Approximate values from a learned model for real and hypothetical materials.

Bi$_{3}$AlGe$_{2}$Se$_{8}$(100) surface [C2/m, monoclinic], from the bulk band edges / ML-hybrid DFT (HSE06) / ionization energy 5.05 eV
Tm3ScO6 [Ia-3] / ML-r2SCAN0 (remark: without LO-TO splitting) / highest phonon wavenumber at q = 0 (without LO–TO splitting) 641 1/cm
tetragonal Ba$_{2}$OTe (001)/hexagonal MoS$_{2}$ (0001) stack / ML-r2SCAN+rVV10 (remark: this method failed a lab check) / work of interfacial separation 0.36 J m-2
Cu$_{2}$MgGeO$_{4}$ [P2/c, monoclinic], H interstitial defect / an ML model of the study of a defect (r2SCAN, against HSE06's band edges) (remark: further charges may be stable) / defect formation energy E$_{f}$ (E$_{F}$ at midgap, most favorable chemical potentials) 1.71 eV
Sr$_{2}$MgBiSb [Cmc2$_{1}$, orthorhombic], Cr atom occupying a Sb lattice site / ML-hybrid DFT (HSE06) (remark: further charges may be stable) / (0/-) charge transition level above the VBM 0.54 eV
interface between crystalline Sc and ZrO$_{2}$, interfacial oxygen 4.5 nm⁻² / ML-DFT (r2SCAN) (remark: a learned potential made the glass; this method failed a lab check) / eWF 3.41 eV
SiTeSeS glass (atomic ratio Si:Te:Se:S = 44:22:25:9) / ML-r2SCAN with HSE06's shift (remark: a learned potential made the glass; this method failed a lab check) / estimated optical band gap (Tauc) 1.76 eV
Mg3HgSe4 [P-43m], interstitial H, in the growth that favours it most / ML-r2SCAN+rVV10 with HSE06 band edges (remark: further charges may be stable) / formation energy with the Fermi level at midgap 1.25 eV
LiAg$_{2}$VO$_{4}$ [P4$_{2}$/mcm, tetragonal] / ML-hybrid DFT (HSE06) / high-frequency dielectric constant 4.15
B–Si–Zr–O glass (21.8 at.% B, 9.6 at.% Si, 5.5 at.% Zr and 63 at.% O) / ML-r2SCAN+rVV10 (remark: a learned potential made the glass) / dens. 2.52 g/cc
chalcopyrite MgGeP$_{2}$ (001)/LuInO$_{3}$ (110) (Pnma) heterointerface / ML-r2SCAN+rVV10 with HSE06 band edges / barrier height for holes going from MgGeP$_{2}$ to LuInO$_{3}$ 2.38 eV
ZrFeN glass (atomic ratio Zr:Fe:N = 29:7:64) / ML-DFT (r2SCAN) (remark: a learned potential made the glass) / dens. 5.47 g/cc
Sc2Zn5SnB2 [P4/mbm], (110) surface / ML-DFT (r2SCAN) / vacuum work function 4.10 eV
V$_{5}$WMo$_{6}$(211) surface [Immm, orthorhombic] / ML-DFT (r2SCAN) / vacuum work function 4.06 eV
AlY₄SbS₉ (120) surface [Aea2] / ML-r2SCAN+rVV10 / ionization energy 5.75 eV
MgMoO$_{4}$(101) surface [I4$_{1}$/a, tetragonal], from the bulk band edges / ML-DFT (r2SCAN) / ionization energy 7.55 eV